Estimated by a model fitted to DFT

Crystal & Symmetry & Case & Functional & Remark & Result \\
\hline
monoclinic HfO2 & - & Li_Hf substitutional defect and the F_i defect side by side & ML-HSE06 & - & binding energy (positive if they attract) (Fermi level at the host's own trapped hole's level) -0.39 eV \\
zinc-blende SiC & - & substitutional Ge on the C site next to As occupying one C site & surrogate HSE06 & - & neutral-state association energy -0.17 eV \\
Al2O3 & C2/m & -4 state of Sr(Al) diffusing via V(Al), θ-phase & surrogate r2SCAN & - & energy barrier for diffusion (excluding formation) 3 eV \\
zinc-blende GaP & - & complex of C in place of one Ga atom and a Zr atom occupying a Ga site & ML-HSE06 & shallow levels aren't counted & 0/-1 ionization level above the VBM 1.99 eV \\
c-BN & - & Nb-on-B substitution in the first coordination shell of the Si-on-B substitution & estimated HSE06 & - & binding energy of the pair in charge state +3 -1.37 eV \\
HfZrO4 & Pc & Cd_Zr substitution next to an extra, interstitial Be atom, an ordered alloy & ML-HSE06 & - & binding energy (positive if they attract) (Cd_Zr(-2) + Be_i(+2) → Cd_Zr–Be_i(0)) 1.38 eV \\
rutile SnO2 & - & As_O-Mn_i pair & ML-HSE06 & shallow levels aren't counted & E_C − ε(+3/+2) 1.67 eV \\
wurtzite ZnO & P63mc & In on Zn's site next to interstitial Zn & ML-estimated HSE06 & - & neutral binding energy -0.5 eV \\
wurtzite GaN & - & P in place of one N atom beside K in place of one Ga atom & estimated HSE06 & shallow levels aren't counted & thermodynamic charge transition level (0/-1) from the valence band 1.5 eV \\
2H-WSe2 & - & C atom occupying a W site paired with Ga at a Se site & ML-HSE06 & - & binding energy (positive if they attract) (between neutral defects) 1.14 eV \\
Ga2O3 & C2/m & interstitial Co atom carrying total charge +2, β-phase & surrogate r2SCAN & - & hopping barrier for long-range diffusion 0.37 eV \\
beta-Si3N4 & P63/m & La on Si's site next to interstitial Fe & ML-HSE06 & - & neutral-state association energy 3.07 eV \\
ZrO2 & P42/nmc & vacancy-assisted Re on Zr sites (with V_Zr) in charge state -1, tetragonal & ML-predicted r2SCAN & - & activation energy for migration 3.3 eV \\
zinc-blende SiGe & - & P on the Si site beside Ag on the Si site, an ordered alloy & ML-predicted HSE06 & shallow levels aren't counted & transition level above valence band (0/-1) 0.56 eV \\
diamond cubic Si & - & Li interstitial and Ag substituting for Si side by side & ML-estimated HSE06 & shallow levels aren't counted & ε(0/-1) referenced to the valence band edge 0.77 eV \\
bixbyite In2O3 & - & C_In-Se_O complex & ML-HSE06 & - & fixed-charge binding energy (q = +5) 1.48 eV \\